Estimates for ideal, clean interfaces

tetragonal XeF$_2$(101) deposited on cubic Li$_3$NbO$_4$(110); estimated r²SCAN+rVV10; work per unit area to separate the interface into two free surfaces: 0.7 J/m²
Pb(111) on top of LaAlO$_3$(10$\bar{1}$4); estimated r²SCAN+rVV10 (remark: this method failed a lab check: a work of adhesion's change between two substrates); reversible work per unit area to separate the interface into two free surfaces: 0.5 J/m²
P-6m2 ZrTe(10-10) on Immm Rb2PtS2(011); estimated r²SCAN+rVV10 (remark: this method failed a lab check: work of separation); work per unit area to separate the interface into two free surfaces: 0.36 J/m²
hexagonal NiAs(10$\bar{1}$0) deposited on cubic Co(100); estimated r²SCAN+rVV10; work per unit area to separate the interface into two free surfaces: 2.8 J/m²
cubic BeSe(111)A deposited on hexagonal ZnS(10$\bar{1}$0); estimated r²SCAN+rVV10; work per unit area to separate the interface into two free surfaces: 0.74 J/m²
P-3m1 Sc2C(0001) on Pnma PtSi(011); estimated r²SCAN+rVV10; work per unit area to separate the interface into two free surfaces: 3.6 J/m²
tetragonal NbPd$_3$(001) deposited on trigonal AgScSe$_2$(10$\bar{1}$4); estimated r²SCAN+rVV10 (remark: this method failed a lab check: work of separation); work per unit area to separate the interface into two free surfaces: 2.06 J/m²
Pnma ZrGe(001) on F-43m CdSe(110); estimated r²SCAN+rVV10 (remark: this method failed a lab check: work of separation); work per unit area to separate the interface into two free surfaces: 0.97 J/m²
rhombohedral Sb(01$\bar{1}$5) deposited on hexagonal NdGa$_2$(0001); estimated r²SCAN+rVV10; work per unit area to separate the interface into two free surfaces: 1.98 J/m²
orthorhombic Cr$_3$C(011) deposited on orthorhombic Bi$_2$GeO$_5$(110); estimated r²SCAN+rVV10 (remark: this method failed a lab check: work of separation); work per unit area to separate the interface into two free surfaces: 2.54 J/m²
orthorhombic Ir$_2$Si(100) deposited on orthorhombic Cu$_2$HgSiS$_4$(010); estimated r²SCAN+rVV10 (remark: this method failed a lab check: work of separation); work per unit area to separate the interface into two free surfaces: 1.85 J/m²
cubic Ag(111) deposited on monoclinic TaS$_3$(10$\bar{1}$); estimated r²SCAN+rVV10; work per unit area to separate the interface into two free surfaces: 0.66 J/m²
Cu$_3$Au(111) on top of CaCO$_3$(10$\bar{1}$4); estimated r²SCAN+rVV10 (remark: this method failed a lab check: a work of adhesion's change between two substrates); reversible work per unit area to separate the interface into two free surfaces: 0.64 J/m²
cubic Co$_2$FeAl(100) deposited on cubic Co$_2$MnAl(111); estimated r²SCAN+rVV10; work per unit area to separate the interface into two free surfaces: 5.05 J/m²
tetragonal Ni$_2$B(211) deposited on cubic Co(100); estimated r²SCAN+rVV10; work per unit area to separate the interface into two free surfaces: 4.25 J/m²
orthorhombic TiB(001) deposited on cubic V$_3$Si(100); estimated r²SCAN+rVV10; work per unit area to separate the interface into two free surfaces: 5.01 J/m²